ML estimates.

compound; symmetry; system; theory; remark; result
PbSe(111) [Fm-3m]/NdAlO3(01-12) [R-3c] heterojunction, coincidence cell 3; -; -; ML-r2SCAN+rVV10 with HSE06 band edges; 4f levels left out; valence-band offset (PbSe minus NdAlO3) 2.35 eV
Sc9K2Te12; P-31m; -; ML-r²SCAN; -; compression modulus 36.3 GPa
NiGe on β-Ga2O3(-201); -; -; ML-r²SCAN; -; interface energy 1.50 J/m²
Mo3WBi12Te2O36(211) slab; P1; from the bulk band edges; ML-r²SCAN; -; ionisation energy 6.82 eV
RbLaMnWO6; P21; -; ML-r²SCAN; -; formation energy per atom -2.64 eV per atom
GaTiTaO6; P21/c; at 300 K; ML-r²SCAN; -; isotopically pure κ_ph 4.7 W m-1 K-1
Mo4La4Se5S4O5; C2/c; -; ML-r²SCAN; -; formation energy per atom -2.11 eV per atom
Pt3VTa2; Imma; -; ML-r²SCAN; -; G-modulus 128 GPa
Al4Zn3Ga2Te12; P21212; -; ML-HSE06; -; predicted E_g 1.76 eV
CdMg4S5; P3m1; Cd interstitial migration, ion charge: 2, path: the easiest; ML-r2SCAN+rVV10 on a learned potential's paths; -; diffusion barrier 0.57 eV
SnLi4S4; Cmcm; -; ML-r²SCAN; without LO-TO splitting; ω_max(Γ) 442 cm^-1
Sn3In2Ti9C10; I4/mmm; -; ML-r2SCAN+rVV10; -; G-modulus 78 GPa
interface between Fe(110) and LaScO3(001) (orthorhombic perovskite type); -; -; ML-r2SCAN+rVV10; this method failed a lab check; work of separation 1.84 J/m²
Ta3GdO9; P21/m; O vacancy, at the allowed chemical potentials that minimize its formation energy; ML-r2SCAN+rVV10 with HSE06 band edges; further charges may be stable; defect formation energy at mid-gap -1.58 eV
Mg10Se7SO2; Imm2; -; ML-r²SCAN; without LO-TO splitting; ω_max(Γ) 499 cm^-1
Bi; C2/m; dilute Ti solute; ML-r2SCAN+rVV10; -; E_sol relative to the pure solute element 0.83 eV
interface of Sr0.5Ca0.5Zr0.5Ti0.5O3 with KNbO3, coherently strained to (001)-oriented Ba0.5Pb0.5TiO3; -; -; an ML model of a dielectric-dependent hybrid + SOC; this method failed a lab check; valence-band offset (Sr0.5Ca0.5Zr0.5Ti0.5O3 minus KNbO3) -0.28 eV
WSr3O6(01-2) slab; P1; -; ML-r2SCAN+rVV10; -; ionisation energy 4.87 eV
ScRh on CdSe(000-1); -; -; ML-r²SCAN; -; interface energy -0.08 J/m²
ScNiBi; F-43m; Sn on Bi's site; ML-HSE06; further charges may be stable; acceptor ionization energy (0/−) 0.01 eV
In6RhGe2; P-62m; -; ML-r²SCAN; -; predicted E_g 0.00 eV
bilayer InSb2Se4Cl; -; -; ML-r2SCAN+rVV10; this method failed a lab check; work of separation 0.332 J/m²
Ta2NbMo3C4; P-3m1; -; ML-r²SCAN; -; formation energy per atom -0.42 eV per atom
Bi6Ga3Zn2Be(11-23) slab; R3m; -; ML-PBEsol; -; E_vac − E_F 4.31 eV
Bi2Pb2S5; Pnma; -; ML-DD-r2SCANH with spin-orbit coupling; -; predicted E_g 1.31 eV
LaAgKCl5; C2/c; -; ML-r2SCAN+rVV10; -; hole mass 6.9 m₀
ZrGe2(010) [Cmcm] deposited on Pt(111) [Fm-3m], coincidence cell 2; -; -; ML-r2SCAN+rVV10; this method failed a lab check; work of separation 4.33 J/m²
Cr3O4; Cmcm; -; ML-r2SCAN+U, with HSE06's ε∞; -; static relative permittivity 13.6
NbSi2(0001) [P6222]/SrMg2N2(0001) [P-3m1]; -; -; ML-r2SCAN+rVV10 with HSE06 band edges; this method failed a lab check; φ_Bn 1.19 eV
Al2MgSe4; R-3m; Se vacancy; ML-DD-RSH-CAM; further charges may be stable; transition level ε(+/0) measured from the VBM 1.25 eV
Co4Mn6Ge5O25; R3m; -; ML-r2SCAN+rVV10; -; formation energy per atom -1.80 eV per atom
Zn(0001)–1L-WSSe (S side down) interface; -; -; ML-r2SCAN+rVV10; -; unrelaxed W_sep 0.45 J/m²